Estimated by a model fitted to DFT

Formula & Method & Remark & Result \\
\hline
Fd-3m MgCu2(110) on Fm-3m Au(110) & ML-r2SCAN+rVV10 & - & ideal work of separation (W$_{sep}$) 3.31 J/m² \\
P4/mmm CoPt(100) on I-42m Cu2CdGeTe4(001) & ML-r2SCAN+rVV10 & this method failed a lab check: work of separation & ideal work of separation (W$_{sep}$) 2.23 J/m² \\
Cu$_{6}$Sn$_{5}$(001)/diyttrium carbide (10$\bar{1}$4) & ML-r2SCAN+rVV10 & - & ideal work of separation (W$_{sep}$) 2.29 J/m² \\
thallium tetrafluoroaluminate (001)/triclinic HZO(001) [baddeleyite (001)] & ML-r2SCAN+rVV10 & - & ideal work of separation (W$_{sep}$) 0.45 J/m² \\
NbRh$_{3}$(100)/potassium trisulfide (110) & ML-r2SCAN+rVV10 & this method failed a lab check: work of separation & ideal work of separation (W$_{sep}$) 1.85 J/m² \\
P6/mmm YSi2(11-20) on Fm-3m Pb(110) & ML-r2SCAN+rVV10 & - & ideal work of separation (W$_{sep}$) 0.96 J/m² \\
LaCu$_{2}$(10$\bar{1}$0)/RbO(001) & ML-r2SCAN+rVV10 & this method failed a lab check: work of separation & ideal work of separation (W$_{sep}$) 0.45 J/m² \\
barium(110) on a vanadium carbide (001) substrate & ML-r2SCAN+rVV10 & this method has passed no lab check, and failed one on pairs that react & separation work 1.61 J/m² \\
osmium(0001)/titanium disilicide (010) (Fddd) & ML-r2SCAN+rVV10 & - & ideal work of separation (W$_{sep}$) 4.94 J/m² \\
SmRh(110)/Pt$_{2}$Te$_{3}$(0001) & ML-r2SCAN+rVV10 & - & ideal work of separation (W$_{sep}$) 1.62 J/m² \\
Pnma Ca3SiO(100) on Fm-3m NaF(100) & ML-r2SCAN+rVV10 & - & ideal work of separation (W$_{sep}$) 0.45 J/m² \\
trititanium aluminide (10$\bar{1}$0)/ScRh$_{3}$(111) & ML-r2SCAN+rVV10 & - & ideal work of separation (W$_{sep}$) 5.09 J/m² \\
Pnnm PtGe2(110) on P4/mmm TiAlN2(001) [rock salt (100)] & ML-r2SCAN+rVV10 & - & ideal work of separation (W$_{sep}$) 1.75 J/m² \\
titanium carbide (100)/CoSn(10$\bar{1}$0) & ML-r2SCAN+rVV10 & - & ideal work of separation (W$_{sep}$) 2.26 J/m² \\
Pt3Sn(111) on C(110) (diamond structure) & ML-r2SCAN+rVV10 & this method failed its lab check & separation work 3.09 J/m² \\
Pm-3m HoTl(100) on I4/mcm Cr5B3(001) & ML-r2SCAN+rVV10 & - & ideal work of separation (W$_{sep}$) 4.26 J/m² \\
TmAu(110)/strontium selenide (100) & ML-r2SCAN+rVV10 & this method failed a lab check: work of separation & ideal work of separation (W$_{sep}$) 0.85 J/m² \\
yttrium indium oxide (10$\bar{1}$0)/InGaSb$_{2}$(001) [zincblende (100)] & ML-r2SCAN+rVV10 & - & ideal work of separation (W$_{sep}$) 1.19 J/m² \\
NdPt$_{2}$(111)/tungsten disulfide (0001) & ML-r2SCAN+rVV10 & this method failed a lab check: work of separation & ideal work of separation (W$_{sep}$) 1.27 J/m² \\
silver selenate (011)/lanthanum indate (100) & ML-r2SCAN+rVV10 & - & ideal work of separation (W$_{sep}$) 1.26 J/m² \\
thulium(10$\bar{1}$1)/lanthanum tristannide (110) & ML-r2SCAN+rVV10 & - & ideal work of separation (W$_{sep}$) 2.53 J/m² \\
Al(001) on HfO2(111) (baddeleyite structure) & ML-r2SCAN+rVV10 & this method failed a lab check: a work of adhesion's change between two substrates & separation work 1 J/m² \\
vanadium monoboride (010)/cesium lead chloride (110) & ML-r2SCAN+rVV10 & this method failed a lab check: work of separation & ideal work of separation (W$_{sep}$) 1.38 J/m² \\
tetragonal yttrium disilicide (001)/bismuth metasilicate (110) & ML-r2SCAN+rVV10 & this method failed a lab check: work of separation & ideal work of separation (W$_{sep}$) 0.82 J/m² \\
SrNbO$_{3}$(010)/yttrium monoselenide (100) & ML-r2SCAN+rVV10 & - & ideal work of separation (W$_{sep}$) 1.86 J/m² \\
chromium(110) on an Al-terminated Ta$_{2}$AlC(0001) substrate & ML-r2SCAN+rVV10 & this method has passed no lab check, and failed one on pairs that react & separation work 3.74 J/m² \\
lead chloride (001)/zinc metatitanate (0001) & ML-r2SCAN+rVV10 & - & ideal work of separation (W$_{sep}$) 0.53 J/m² \\
Hf$_{3}$Ge(110)/cesium(110) & ML-r2SCAN+rVV10 & - & ideal work of separation (W$_{sep}$) 0.78 J/m² \\
CuScS$_{2}$(11$\bar{2}$0)/zinc indium telluride (100) & ML-r2SCAN+rVV10 & - & ideal work of separation (W$_{sep}$) 0.61 J/m² \\
P-421m BaS3(001) on Ia-3 AgSbF6(100) & ML-r2SCAN+rVV10 & - & ideal work of separation (W$_{sep}$) 0.42 J/m² \\
vanadium(111)/KYS$_{2}$(0001) & ML-r2SCAN+rVV10 & this method failed a lab check: work of separation & ideal work of separation (W$_{sep}$) 0.46 J/m² \\
KAs(001)/potassium chloride (110) & ML-r2SCAN+rVV10 & - & ideal work of separation (W$_{sep}$) 0.47 J/m² \\